| formula | space group | functional | maximum squared thickness-shear coupling factor [%] |
|---|---|---|---|
| monoclinic Ag$_{2}$Al$_{2}$SeS$_{3}$ | C2 | ML-r2SCAN | 5.5 |
| NaMgScWN4 | Pc | ML-r2SCAN and PBEsol+U | 13.3 |
| orthorhombic Ba$_{9}$Mn$_{3}$Cu$_{4}$Ag$_{3}$Hg$_{3}$O$_{28}$ | Amm2 | ML-r2SCAN+U and HSE06 | 0.9 |
| orthorhombic PbAl$_{2}$(PO$_{4}$)$_{2}$F$_{2}$ | P2$_{1}$2$_{1}$2$_{1}$ | ML-r2SCAN | 1.7 |
| orthorhombic ScAsS$_{3}$ | Pna2$_{1}$ | ML-r2SCAN | 1.6 |
| tetragonal NbAl$_{14}$Ag$_{3}$Hg$_{7}$Te$_{32}$ | I$\bar{4}$ | ML-r2SCAN | 0.9 |
| CaAg2ThS4 | I222 | ML-r2SCAN | 6.7 |
| monoclinic Li$_{2}$Al$_{2}$SeS$_{3}$ | C2 | ML-r2SCAN | 2.9 |
| rhombohedral Mg$_{2}$ZrSnO$_{6}$ | R3 | ML-r2SCAN | 1.9 |
| tetragonal CoIn$_{2}$S$_{4}$ | I$\bar{4}$ | ML-r2SCAN and PBEsol+U | 2.2 |
| monoclinic Rb(H$_{3}$PO$_{4}$)(HSO$_{4}$) | P2$_{1}$ | ML-r2SCAN+rVV10 and r2SCAN | 3.4 |
| trigonal Cd$_{3}$HgTe$_{4}$ | P3$_{1}$12 | ML-r2SCAN+rVV10 and r2SCAN | 1.0 |
| tetragonal In$_{2}$CS | I$\bar{4}$2d | ML-r2SCAN | 1.1 |
| tetragonal Hf$_{2}$SiGeO$_{8}$ | I$\bar{4}$2m | ML-r2SCAN | 26.5 |
| Li3V4O12 | P1 | ML-r2SCAN and HSE06 | 20.4 |
| Cu3TaS2Se2 | Cmm2 | ML-r2SCAN+rVV10 and r2SCAN | 1.2 |